Output of a DFT surrogate for known or invented materials (not first-principles results):

Task: estimate the ML-r2SCAN+rVV10 result for amorphous S74In26 (remark: a learned potential made the glass).
Answer: ρ 3.59 g/cc

Task: estimate the ML-r2SCAN meta-GGA result for rhombohedral VRhSi2 in R-3m, rhombohedral.
Answer: formation energy from the elements -0.52 eV atom⁻¹

Task: estimate the ML-r2SCAN meta-GGA result for monoclinic Ca3AgIr3 in C2/m, monoclinic.
Answer: plasma energy ħω_p 2.75 eV

Task: estimate the ML-r2SCAN+rVV10 with HSE06 band edges result for Cu3Au(111) on Sr2TiO4(001) (K2NiF4 structure).
Answer: φ_Bn 1.04 eV

Q: What does ML-r2SCAN meta-GGA give for a neutral N vacancy (V_N) in orthorhombic Ca12U3Ta2N19 in Cmcm, orthorhombic (μ_N at the N-rich limit)?
A: The defect formation enthalpy ΔH_f is 0.76 eV.

Task: estimate the ML-r2SCAN+rVV10 result for triclinic NP8 in P-1, triclinic.
Answer: estimated electronic band gap 0.89 eV

Q: What does ML-HSE06 + SOC give for the InAs/MgSe1−xTex (x = 0.0625) heterojunction, coherently strained to (001)-oriented GaSb (remark: this method failed a lab check)?
A: The conduction-band offset (MgSe0.9375Te0.0625 minus InAs) is 1.36 eV.

Q: What does ML-HSE06 hybrid DFT give for trigonal Ca2I3F in P-3, trigonal?
A: The estimated electronic band gap is 4.80 eV.